Estimates from a network trained on simulations for possibly hypothetical materials (not calculations):

ML-r²SCAN gives PbAl9Nb3Ti3N4(001) (space group #11) a surface energy of 0.52 J/m2. ML-r²SCAN gives the (10-11) surface of Sc2ZnPt3SO4 (space group R-3m) a surface energy of 0.99 J/m2. ML-r²SCAN gives V12Te29(100) (space group #12) a surface energy of 0.10 J/m2. ML-r2SCAN+rVV10 predicts that BiInAu(312) (space group #12) has a surface energy of 0.64 J/m2.